ML-DFT-r2SCAN predicts that amorphous Zn₀.₉Al₀.₁O₁.₀₅ (remark: a learned potential made the glass) has a static dielectric constant of 12. ML-DFT-r2SCAN predicts that amorphous In₀.₅₁Al₀.₂₃Zn₀.₁₇Mg₀.₀₉O₁.₃₇ (remark: a learned potential made the glass) has a static dielectric constant of 13. ML-DFT-r2SCAN gives amorphous B45Zn34Hf21 oxide (remark: a learned potential made the glass) a static dielectric constant of 10. ML-DFT-r2SCAN predicts that amorphous Al₀.₄₆Ti₀.₃₃B₀.₂₁O₁.₆₆₅ (remark: a learned potential made the glass) has a static dielectric constant of 12. ML-DFT-r2SCAN gives amorphous strontium tungsten oxynitride (W/(Sr+W) = 0.06, N/(N+O) = 0.05) (remark: a learned potential made the glass) a static dielectric constant of 14. ML-DFT-r2SCAN predicts that amorphous Sb₀.₃₂Te₀.₄₅Se₀.₂₃ (remark: a learned potential made the glass) has a static dielectric constant of 41. ML-DFT-r2SCAN predicts that amorphous Al46Hf28Mg26 oxide (remark: a learned potential made the glass) has a static dielectric constant of 12. ML-DFT-r2SCAN gives amorphous Si₀.₇₃Ca₀.₂Bi₀.₀₇O₁.₇₆₅ (remark: a learned potential made the glass) a static dielectric constant of 6.5. ML-DFT-r2SCAN gives amorphous Al₀.₅₃Ba₀.₂₉Hf₀.₁₈O₁.₄₄₅ (remark: a learned potential made the glass) a static dielectric constant of 12. ML-DFT-r2SCAN gives amorphous Te₀.₇Bi₀.₁₈Al₀.₁₂O₁.₈₅ (remark: a learned potential made the glass) a static dielectric constant of 20. ML-DFT-r2SCAN predicts that amorphous lutetium aluminum silicon oxynitride (Al/(Lu+Al+Si) = 0.27, Si/(Lu+Al+Si) = 0.23, N/(N+O) = 0.1) (remark: a learned potential made the glass) has a static dielectric constant of 11. ML-DFT-r2SCAN predicts that amorphous Ti71Cu29 oxide (remark: a learned potential made the glass) has a static dielectric constant of 28. ML-DFT-r2SCAN predicts that amorphous Y66Nb23Ba11 oxide (remark: a learned potential made the glass) has a static dielectric constant of 19. ML-DFT-r2SCAN gives amorphous In83Ge10Zn7 oxide (remark: a learned potential made the glass) a static dielectric constant of 15. ML-DFT-r2SCAN predicts that amorphous H-Si (34 at.% Si, balance H, 1.778 g/cc) (remark: a learned potential made the glass) has a static dielectric constant of 6.5. ML-DFT-r2SCAN gives amorphous Sn₀.₄₂Bi₀.₄La₀.₁₈O₁.₇₁ (remark: a learned potential made the glass) a static dielectric constant of 20. ML-DFT-r2SCAN gives amorphous Si₀.₄₉Y₀.₄Ca₀.₁₁O₁.₆₉ (remark: a learned potential made the glass) a static dielectric constant of 10. ML-DFT-r2SCAN gives amorphous silicon boron oxynitride (B/(Si+B) = 0.05, N/(N+O) = 0.36) (remark: a learned potential made the glass) a static dielectric constant of 5.3. ML-DFT-r2SCAN gives amorphous Si56Sr25P19 oxide (remark: a learned potential made the glass) a static dielectric constant of 6.2. ML-DFT-r2SCAN predicts that amorphous Hf₀.₇₂Ta₀.₂₈O₂.₁₄ (remark: a learned potential made the glass) has a static dielectric constant of 19. ML-DFT-r2SCAN predicts that amorphous Bi63P37 oxide (remark: a learned potential made the glass) has a static dielectric constant of 19. ML-DFT-r2SCAN predicts that amorphous As₀.₅₃Te₀.₁Se₀.₃₇ (remark: a learned potential made the glass) has a static dielectric constant of 14. ML-DFT-r2SCAN gives amorphous Sn₀.₁₂Ge₀.₂₅Se₀.₆₃ (remark: a learned potential made the glass) a static dielectric constant of 13. ML-DFT-r2SCAN predicts that amorphous Na31Sb15Se54 (remark: a learned potential made the glass) has a static dielectric constant of 16. ML-DFT-r2SCAN gives amorphous Hf₀.₃₅Al₀.₂₇Zr₀.₂₃Nb₀.₁₅O₁.₉₄ (remark: a learned potential made the glass) a static dielectric constant of 18. ML-DFT-r2SCAN gives amorphous lithium oxynitride (N/(N+O) = 0.05) (remark: a learned potential made the glass) a static dielectric constant of 8. ML-DFT-r2SCAN predicts that amorphous Si₀.₈₉Li₀.₁₁O₁.₈₄ (remark: a learned potential made the glass) has a static dielectric constant of 4.3. ML-DFT-r2SCAN gives amorphous boron silicon oxynitride (Si/(B+Si) = 0.26, N/(N+O) = 0.5) (remark: a learned potential made the glass) a static dielectric constant of 4.7. ML-DFT-r2SCAN predicts that amorphous Si52Al26Zr13Sr9 oxynitride with 44% N (remark: a learned potential made the glass) has a static dielectric constant of 10. ML-DFT-r2SCAN gives amorphous Si₀.₆₇Hf₀.₂₁B₀.₁₂O₁.₉₄ (remark: a learned potential made the glass) a static dielectric constant of 5.5. ML-DFT-r2SCAN predicts that amorphous Co₀.₂₇Si₀.₆₈O₀.₀₅ (2.220 g/cc) (remark: a learned potential made the glass) has a static dielectric constant of 17. ML-DFT-r2SCAN gives amorphous Al₀.₇₈B₀.₁₄Sr₀.₀₈O₁.₄₆ (remark: a learned potential made the glass) a static dielectric constant of 8.